Estimates, from a fitted model

The reference value for the ML-estimated formation energy of orthorhombic Th₃Cd₅ (Cmcm) is -0.32 eV/atom.